formula; space group; method; ρλ product along the best axis [×10⁻¹⁶ Ω m²]
Si4Se; I4/m; ML-r²SCAN+rVV10; 135
Cu5SeS4; I4/mmm; ML-r²SCAN+rVV10; 10.5
NbCuP; Pnma; ML-r2SCAN; 12.5
Mg2ReGe6; Pbam; ML-r2SCAN; 19.9
ScPd7Ni2; I4/mmm; ML-r2SCAN; 13.0
Ni2Sb2Se5; I4/mmm; ML-r²SCAN+rVV10; 26.2
ScCSi; P-6m2; ML-r2SCAN; 11.5
CaPb2PtO6; P-1; ML-r2SCAN; 116